Estimates, from a fitted model

Columns: ML-estimated second-order elastic constant C11 [GPa]; ML-estimated thermal conductivity [W/(m K)]; ML-estimated volume per atom [Å³]; ML-estimated bulk modulus B [GPa]
Zn2Ge 110 21.4 18.0 71
AgI0.25Cl0.75 46 0.290 24 36
Nb3Au0.66Pt0.34 340 8.3 17.5 210
CaAgF3 120 1.54 14.4 70
Mn7GeS12 90 2.09 19.4 60
Si3As4 (space group P63) 90 9.0 22 53
Ca2MoO4 210 4.57 12.7 130
RhAu3 (space group Fm-3m) 210 56 16.0 180
Rb3Na3H4S3O14 57 0.87 13.7 28
AgInSe4S2 35 0.76 25 24
EuCs3Cl6 28 0.88 38 15
Al2Mn3Ge3O12 290 3.92 10.4 170
V0.1Co0.9 (space group Fm-3m) 260 35.6 11.3 180
CoCsI3 23 0.59 38 13
Pt0.6Rh0.4 400 85 14.5 270